Machine-learning estimates, not calculations

I-42d AgGaTe2(101) on P21/m ZrS3(001) | ML-predicted r2SCAN+rVV10 | work of separation 0.19 J m⁻²
rhombohedral RbErS₂ (101̄4)/zinc-blende AlSb (110) | ML-predicted r2SCAN+rVV10 | work of separation 0.5 J m⁻²
cubic PbS (110)/orthorhombic LaYO₃ (110) | ML-predicted r2SCAN+rVV10 | work of separation 0.81 J m⁻²
Pb(001) on C-ended Ti3AlC(111) (antiperovskite structure) | ML-predicted r2SCAN+rVV10 (remark: this method has passed no lab check, and failed one on pairs that react) | work of separation 1.68 J m⁻²
orthorhombic W₂C (101)/orthorhombic CaSO₄ (100) | ML-predicted r2SCAN+rVV10 (remark: this method failed a lab check: work of separation) | work of separation 1 J m⁻²
WC-type MoP (101̄1)/hexagonal Co (101̄0) | ML-predicted r2SCAN+rVV10 | work of separation 3.87 J m⁻²
oP₁₀-CrB₄ (101)/cubic LuMg (110) | ML-predicted r2SCAN+rVV10 | work of separation 3.33 J m⁻²
cubic CdSe (111)A/rhombohedral Ca₂PI (0001) | ML-predicted r2SCAN+rVV10 | work of separation 0.67 J m⁻²
cubic MnS (100)/rhombohedral Sb₂Te₃ (0001) | ML-predicted r2SCAN+rVV10 | work of separation 0.4 J m⁻²
rhombohedral YOF (011̄2)/cubic PbSe (111) | ML-predicted r2SCAN+rVV10 | work of separation 0.31 J m⁻²
P-62m Pt2Ge(10-10) on P3121 BiPO4(10-10) | ML-predicted r2SCAN+rVV10 (remark: this method failed a lab check: work of separation) | work of separation 0.81 J m⁻²
monoclinic CuAl (112̄)/rutile RuO₂ (100) | ML-predicted r2SCAN+rVV10 | work of separation 3.02 J m⁻²
orthorhombic AlO₂H (100)/orthorhombic Na₂PtO₂ (011) | ML-predicted r2SCAN+rVV10 | work of separation 0.57 J m⁻²
cubic NiMnSb (100)/tetragonal SrHCl (001) | ML-predicted r2SCAN+rVV10 (remark: this method failed a lab check: work of separation) | work of separation 0.7 J m⁻²
trigonal Co₂AlSi₂ (011̄1)/rhombohedral HgIn (112̄0) | ML-predicted r2SCAN+rVV10 | work of separation 1.69 J m⁻²
hexagonal V₂AlC (0001)/L12 VIr₃ (111) | ML-predicted r2SCAN+rVV10 | work of separation 5.91 J m⁻²
trigonal TiSe₂ (0001)/tetragonal MgF₂ (100) | ML-predicted r2SCAN+rVV10 (remark: this method failed a lab check: work of separation) | work of separation 0.21 J m⁻²
cubic Ir (111)/cubic ScPdSb (110) | ML-predicted r2SCAN+rVV10 (remark: this method failed a lab check: work of separation) | work of separation 3.35 J m⁻²
Pm-3m NbRh3(111) on I4/mcm CuAl2(110) | ML-predicted r2SCAN+rVV10 | work of separation 4.69 J m⁻²
I4/mmm ZrH2(112) on R-3m CsICl2(11-20) | ML-predicted r2SCAN+rVV10 (remark: this method failed a lab check: work of separation) | work of separation 1.8 J m⁻²
cubic FeNi₃ (100)/TiSi₂ (001) [Cmcm] | ML-predicted r2SCAN+rVV10 | work of separation 4.51 J m⁻²
TiAl(101) on Ta2B(101) (CuAl2 structure) | ML-predicted r2SCAN+rVV10 (remark: this method has passed no lab check, and failed one on pairs that react) | work of separation 3.94 J m⁻²
β-Mo₂N (101)/B2 VTc (110) | ML-predicted r2SCAN+rVV10 | work of separation 5.43 J m⁻²
hexagonal Ru (0001)/monoclinic Pt₆Si₅ (001) | ML-predicted r2SCAN+rVV10 | work of separation 4.51 J m⁻²